ML estimates for known or invented materials (not simulated directly)

| compound | method | remark | result |
|---|---|---|---|
| junction between β-Ga₁.₅Al₀.₅O₃ and β-In₀.₅Al₀.₅GaO₃ grown on β-In₀.₅Ga₁.₅O₃(010) | an ML model of a dielectric-dependent hybrid+SOC | this method failed a lab check | conduction-band offset (β-Al₀.₅In₀.₅GaO₃ minus β-Al₀.₅Ga₁.₅O₃) -0.4 eV |
| junction between PbTiO₃ and K₀.₅Ag₀.₅Ta₀.₅Sb₀.₅O₃ grown on KTaO₃(001) | an ML model of a dielectric-dependent hybrid+SOC | this method failed a lab check | conduction-band offset (K₀.₅Ag₀.₅Ta₀.₅Sb₀.₅O₃ minus PbTiO₃) 1.1 eV |
| NaSbO3/LaGaO3 on SrSnO3(001) | an ML model of a dielectric-dependent hybrid+SOC | this method failed a lab check | conduction-band offset (LaGaO₃ minus NaSbO₃) 3.1 eV |
| junction between β-Ga₁.₅Al₀.₅O₃ and β-In₀.₂₅Al₀.₇₅GaO₃ grown on β-AlGaO₃(2̄01) | an ML model of a dielectric-dependent hybrid+SOC | this method failed a lab check | conduction-band offset (β-Al₀.₇₅In₀.₂₅GaO₃ minus β-Al₀.₅Ga₁.₅O₃) 0.1 eV |
| BaHf0.25Ge0.75O3/LaScO3 on LaScO3(001) | an ML model of a dielectric-dependent hybrid+SOC | this method failed a lab check | conduction-band offset (LaScO₃ minus BaHf₀.₂₅Ge₀.₇₅O₃) 2.9 eV |
| junction between Bi₀.₅La₀.₅LuO₃ and PbSnO₃ grown on SmScO₃(001) | an ML model of a dielectric-dependent hybrid+SOC | this method failed a lab check | conduction-band offset (PbSnO₃ minus La₀.₅Bi₀.₅LuO₃) -1.2 eV |
| junction between LaScO₃ and Ba₀.₅Pb₀.₅Hf₀.₇₅Ti₀.₂₅O₃ grown on LaScO₃(001) | an ML model of a dielectric-dependent hybrid+SOC | this method failed a lab check | conduction-band offset (Ba₀.₅Pb₀.₅Hf₀.₇₅Ti₀.₂₅O₃ minus LaScO₃) -1.9 eV |
| junction between SrSn₀.₇₅Zr₀.₂₅O₃ and Ba₀.₅Pb₀.₅Hf₀.₂₅Sn₀.₇₅O₃ grown on Ba₀.₅Ca₀.₅Hf₀.₇₅Ge₀.₂₅O₃(001) | an ML model of a dielectric-dependent hybrid+SOC | this method failed a lab check | conduction-band offset (Ba₀.₅Pb₀.₅Hf₀.₂₅Sn₀.₇₅O₃ minus SrZr₀.₂₅Sn₀.₇₅O₃) -0.5 eV |
| junction between SrTi₀.₇₅Sn₀.₂₅O₃ and AgSbO₃ grown on KTa₀.₅Nb₀.₅O₃(001) | an ML model of a dielectric-dependent hybrid+SOC | this method failed a lab check | conduction-band offset (AgSbO₃ minus SrSn₀.₂₅Ti₀.₇₅O₃) -2.2 eV |
| β-In0.25Ga1.75O3/β-In0.5Ga1.5O3 on β-Al1.5In0.5O3(001) | an ML model of a dielectric-dependent hybrid+SOC | this method failed a lab check | conduction-band offset (β-In₀.₅Ga₁.₅O₃ minus β-In₀.₂₅Ga₁.₇₅O₃) -0.2 eV |
| β-Al1.5Ga0.5O3/β-AlIn0.5Ga0.5O3 on β-Al1.25Ga0.75O3(001) | an ML model of a dielectric-dependent hybrid+SOC | this method failed a lab check | conduction-band offset (β-AlIn₀.₅Ga₀.₅O₃ minus β-Al₁.₅Ga₀.₅O₃) -1.4 eV |
| junction between PbZrO₃ and PbTi₀.₇₅Sn₀.₂₅O₃ grown on Ba₀.₅Ca₀.₅Sn₀.₇₅Ti₀.₂₅O₃(001) | an ML model of a dielectric-dependent hybrid+SOC | this method failed a lab check | conduction-band offset (PbSn₀.₂₅Ti₀.₇₅O₃ minus PbZrO₃) -0.7 eV |
| junction between NaSb₀.₂₅Nb₀.₇₅O₃ and NaNb₀.₇₅Ta₀.₂₅O₃ grown on Sr₀.₅Pb₀.₅TiO₃(001) | an ML model of a dielectric-dependent hybrid+SOC | this method failed a lab check | conduction-band offset (NaTa₀.₂₅Nb₀.₇₅O₃ minus NaNb₀.₇₅Sb₀.₂₅O₃) 0.0 eV |
| junction between Ag₀.₅K₀.₅NbO₃ and AgSbO₃ grown on SrTiO₃(001) | an ML model of a dielectric-dependent hybrid+SOC | this method failed a lab check | conduction-band offset (AgSbO₃ minus K₀.₅Ag₀.₅NbO₃) -1.5 eV |
| junction between β-Al₁.₂₅In₀.₂₅Ga₀.₅O₃ and β-Ga₁.₅Al₀.₅O₃ grown on β-In₀.₅Ga₁.₅O₃(2̄01) | an ML model of a dielectric-dependent hybrid+SOC | this method failed a lab check | conduction-band offset (β-Al₀.₅Ga₁.₅O₃ minus β-Al₁.₂₅In₀.₂₅Ga₀.₅O₃) -0.5 eV |
| junction between NaSb₀.₂₅Ta₀.₇₅O₃ and LaAlO₃ grown on SmScO₃(001) | an ML model of a dielectric-dependent hybrid+SOC | this method failed a lab check | conduction-band offset (LaAlO₃ minus NaTa₀.₇₅Sb₀.₂₅O₃) 1.2 eV |
| β-Al1.25Ga0.75O3/β-Ga2O3 on β-Ga2O3(−201) | an ML model of a dielectric-dependent hybrid+SOC | this method failed a lab check | conduction-band offset (β-Ga₂O₃ minus β-Al₁.₂₅Ga₀.₇₅O₃) -1.0 eV |
| junction between SrSnO₃ and KNb₀.₇₅Ta₀.₂₅O₃ grown on LaAl₀.₂₅In₀.₇₅O₃(001) | an ML model of a dielectric-dependent hybrid+SOC | this method failed a lab check | conduction-band offset (KTa₀.₂₅Nb₀.₇₅O₃ minus SrSnO₃) -0.6 eV |
| junction between β-AlGaO₃ and β-Ga₀.₅Al₁.₅O₃ grown on β-Al₀.₅In₀.₂₅Ga₁.₂₅O₃(010) | an ML model of a dielectric-dependent hybrid+SOC | this method failed a lab check | conduction-band offset (β-Al₁.₅Ga₀.₅O₃ minus β-AlGaO₃) 0.4 eV |
| Ba0.5Pb0.5ZrO3/PbHfO3 on Sr0.5Pb0.5TiO3(001) | an ML model of a dielectric-dependent hybrid+SOC | this method failed a lab check | conduction-band offset (PbHfO₃ minus Ba₀.₅Pb₀.₅ZrO₃) -0.7 eV |
| Sr0.5Pb0.5Zr0.5Sn0.5O3/SrHfO3 on SrTiO3(001) | an ML model of a dielectric-dependent hybrid+SOC | this method failed a lab check | conduction-band offset (SrHfO₃ minus Sr₀.₅Pb₀.₅Zr₀.₅Sn₀.₅O₃) 1.1 eV |
| junction between β-AlGaO₃ and β-Ga₂O₃ grown on β-Al₀.₂₅Ga₁.₇₅O₃(001) | an ML model of a dielectric-dependent hybrid+SOC | this method failed a lab check | conduction-band offset (β-Ga₂O₃ minus β-AlGaO₃) -0.9 eV |
| junction between Bi₀.₅La₀.₅ScO₃ and SrSnO₃ grown on SrTiO₃(001) | an ML model of a dielectric-dependent hybrid+SOC | this method failed a lab check | conduction-band offset (SrSnO₃ minus La₀.₅Bi₀.₅ScO₃) -0.7 eV |
| junction between BaTi₀.₂₅Sn₀.₇₅O₃ and Bi₀.₅La₀.₅LuO₃ grown on BaSnO₃(001) | an ML model of a dielectric-dependent hybrid+SOC | this method failed a lab check | conduction-band offset (La₀.₅Bi₀.₅LuO₃ minus BaSn₀.₇₅Ti₀.₂₅O₃) 1.2 eV |